These calculated values have been blurred a little, so none is exact.

Evaluating the binding energy (positive if they attract) (between neutral defects) for lutetium replacing hafnium next to interstitial lithium in baddeleyite-type HfO2 with approximate DFT-HSE06 gives about 5.0 eV.
The approximate DFT-HSE06 functional places the binding energy (positive if they attract) (between neutral defects) for aluminum replacing zirconium next to germanium replacing zirconium in monoclinic ZrO2 at about 0.11 eV.
Our approximate DFT-HSE06 estimate of the binding energy (positive if they attract) (between neutral defects) for carbon replacing nitrogen next to germanium replacing gallium in GaN is about 2.8 eV.
For the binding energy (positive if they attract) (between neutral defects) for niobium replacing hafnium next to yttrium replacing hafnium in monoclinic HfO2, the approximate DFT-HSE06 value is about 3.1 eV.
At the approximate DFT-HSE06 level, the binding energy (positive if they attract) (between neutral defects) for fluorine replacing oxygen next to silicon replacing hafnium in HfO2 (Pca2_1, #29) is 1.06 eV.
Entry for manganese replacing gallium next to interstitial fluorine in GaN (remark: Mn_Ga–F_i can rearrange into a lower defect; F_i can rearrange into a lower defect): approximate DFT-HSE06 binding energy (positive if they attract) (between neutral defects) = about 1.10 eV.
Result for iron replacing gallium next to indium replacing gallium in GaN, approximate DFT-HSE06 level, binding energy (positive if they attract) (between neutral defects): about 0.27 eV.
The short answer is that the approximate DFT-HSE06 binding energy (positive if they attract) (between neutral defects) for F on O's site next to a vacancy of Zr in HfZrO4 (Pc, an ordered alloy) (remark: the host may rearrange around F_O–v_Zr(0); F_O–v_Zr can rearrange into a lower defect; v_Zr(0) can rearrange into a lower defect; the host may rearrange around v_Zr(0); v_Zr can rearrange into a lower defect) is about 4.5 eV.
The value we adopt for the approximate DFT-HSE06 binding energy (positive if they attract) (between neutral defects) of Mg on Si's site next to O on N's site in beta-Si3N4 (P63/m) (remark: the host may rearrange around O_N(0)) is about 5.3 eV.
In the case of magnesium replacing gallium next to a nitrogen vacancy in GaN, the binding energy (positive if they attract) (between neutral defects) from approximate DFT-HSE06 is 3.74 eV.
Approximate DFT-HSE06 binding energy (positive if they attract) (between neutral defects) for germanium replacing silicon next to sulfur replacing oxygen in α-quartz SiO2 (P3_221, #154): about 0.7 eV.
For Sn on Si's site next to interstitial Na in diamond cubic Si (Fd-3m), we find the approximate DFT-HSE06 binding energy (positive if they attract) (between neutral defects) to be 0.7 eV.
Approximate DFT-HSE06 puts the binding energy (positive if they attract) (between neutral defects) for tin replacing indium next to an indium vacancy in InGaZnO4 (P2/m, #10, an ordered alloy) (remark: the host may rearrange around v_In(0)) at 2.0 eV.
